trigonal tantalum phosphide (Ta₂P) (P3̄1m, no. 162), P diffusion via vacancies, path: the easiest / ML-r2SCAN on a learned potential's paths / activation energy for migration: 2.13 eV
P63/mmc Ta2GaC(0001) on Cmce Bi2TeO6(010) / ML-r2SCAN+rVV10 with HSE06 band edges (remark: this method failed a lab check) / Φ_Bn: 0.32 eV
PbZr0.25Ti0.75O3/CaHf0.5Sn0.5O3 on LaInO3(001) / an ML model of a dielectric-dependent hybrid with spin–orbit coupling (remark: this method failed a lab check) / valence band offset of PbZr₀.₂₅Ti₀.₇₅O₃ with respect to CaHf₀.₅Sn₀.₅O₃: 1.50 eV
amorphous Sn62W19As19 oxide / ML-r2SCAN+rVV10 (remark: a learned potential made the glass) / density: 6.02 g/cc
tetragonal Mg₄As₂Te (I4̄m2, no. 119) / ML-HSE06+D3 / E_form: -0.77 eV/atom
interface between crystalline Pt₃Ru and a-HfO₂, with 2 O/nm² at the interface / ML-r2SCAN (remark: a learned potential made the glass; this method failed a lab check) / effective workfunction Φ_eff: 5.49 eV
orthorhombic Ca₆AgPd₂ intermetallic (Immm, no. 71), Ag–Pd antisite pair, charge: 0 / ML-r2SCAN / ΔE for site exchange of a nearby atom pair: 0.18 eV
rhombohedral manganese nickel nitride (Mn₂NiN) (R3̄m, no. 166) / ML-r2SCAN / predicted E_gap: 0.00 eV
orthorhombic NaBeB₃O₆ (Pna2₁, no. 33) / ML-r2SCAN / effective mass of electrons: 0.61 m_e
monoclinic Ta₂Si₃Ge₃ (Cm, no. 8), (111) surface / ML-r2SCAN / E_ads of CO (r2SCAN): -1.58 eV
a-Zr₃₉Ta₂₂Si₃₉ / ML-r2SCAN (remark: a learned potential made the glass; the modulus is about 15% above a fully relaxed glass's) / tensile modulus: 156 GPa
rhombohedral Se₄MgGa₂ (R3̄m, no. 166) / ML-r2SCAN / incompressibility: 28.4 GPa
CdInPSe (R3m), N on Se's site / ML-HSE06 (remark: further charges may be stable) / acceptor ionization energy (0/-): 0.03 eV
LaHfZn (P63/mmc) / ML-r2SCAN / E_form: -0.06 eV/atom
tetragonal Mg₂Ir₂In intermetallic (P4/mbm, no. 127) / ML-r2SCAN / E_form: -0.31 eV/atom
rhombohedral NaHfZr₃InO₁₀ (R3̄m, no. 166) / ML-r2SCAN / mean linear CTE at 300 K: 9.2 10⁻⁶/K
tetragonal ZrNi₂Pt₅ intermetallic (I4/mmm, no. 139) / ML-r2SCAN / predicted E_gap: 0.00 eV
monoclinic Cu₂CdSiSe₂S₂ (C2, no. 5), Mg replacing Cu (Mg_Cu) / ML-HSE06 (remark: further charges may be stable) / (+/0) CTL above the VBM: 1.85 eV
rhombohedral aluminum iridium sulfide (AlIrS₃) (R3m, no. 160) / ML-r2SCAN / electronic dielectric permittivity ε_el (r2SCAN meta-GGA): 8.4
P-6m2 MoP(10-11) on P-3m1 SnS2(0001) / ML-r2SCAN+rVV10 (remark: this method failed a lab check) / W_sep: 1.85 J m-2
orthorhombic calcium silver germanide (CaAgGe) (Pnma, no. 62), (100) surface / ML-r2SCAN / ΔE_F* (r2SCAN): -2.55 eV
AlAs0.4375Sb0.5625/InP on InP(110) / ML-HSE06 with spin–orbit coupling (remark: this method failed a lab check) / valence band offset of AlAs₀.₄₃₇₅Sb₀.₅₆₂₅ with respect to InP: 0.53 eV
trigonal Pb₃In₃Ge₂SbO₁₄ (P321, no. 150) / ML-r2SCAN / E_form: -1.67 eV/atom
non-crystalline Sr₀.₄₇Si₀.₃₁Sc₀.₂₂O₁.₁₂₃N₀.₁₉₈ / an ML model of a learned potential / density: 3.82 g/cc